Al4SiO8 (F-43m), (110) surface
functional: ML-r²SCAN
ionization potential: 6.85 eV

LiCd2AlSe4 (1 0 1) (I-42m)
functional: ML-r²SCAN
ionization potential: 5.97 eV

stannite Cu2CdSnTe4 (0 0 1)
functional: ML-r²SCAN+rVV10
ionization potential: 4.90 eV

Rb2InAlGe4 (1 0 0) (P21)
functional: ML-r²SCAN
ionization potential: 2.34 eV

Ga4Se3 (Pnnm), (010) surface
functional: ML-r²SCAN+rVV10
ionization potential: 5.11 eV

Lu6In5AlO18 (0 2 1) (Cm)
functional: ML-r²SCAN
ionization potential: 6.00 eV

Sr3Ga2Ge3O12 (1 1 0) (Ia-3d)
functional: ML-r²SCAN
ionization potential: 5.62 eV

Sr2ZnSbP (1 1 0) (Cmc21)
functional: ML-r²SCAN
ionization potential: 3.27 eV

ZnSiP2 (Pca21), (010) surface
functional: ML-r²SCAN
ionization potential: 5.70 eV

TlH8C6O2 (0 2 -3) (P-1)
functional: ML-r²SCAN+rVV10
ionization potential: 5.59 eV

CsBaP (1 0 0) (F-43m)
functional: ML-r²SCAN
ionization potential: 1.87 eV

LaGdH2I4 (P-6m2), (10-17) surface
functional: ML-r²SCAN+rVV10
ionization potential: 6.18 eV

Ra2AuP (Fm-3m), (210) surface
functional: ML-r²SCAN
ionization potential: 2.93 eV

CdIn2S4 (Fd-3m), (111) surface
functional: ML-r²SCAN
ionization potential: 5.47 eV

SrCaGeS4 (1 0 -1) (P21/m)
functional: ML-r²SCAN+rVV10
ionization potential: 4.89 eV

AcInO3 (1 0 1) (Pnma)
functional: ML-r²SCAN
ionization potential: 5.08 eV